These calculated values have been blurred a little, so none is exact

| compound | symmetry | case | theory | remark | result |
|---|---|---|---|---|---|
| HfZrO4 | Pc | empty O lattice site as a nearest neighbour of one La atom in place of a host Hf atom, an ordered alloy | approximate HSE06 | - | 0/-1 ionization level above the VBM 4.73 eV |
| cubic GaP | - | V_P vacancy | approximate HSE06 | v_P(-3) can rearrange into a lower defect; v_P can rearrange into a lower defect; a lower state of v_P(-3) may be missing | ε(-1/-3) − E_V 2.39 eV |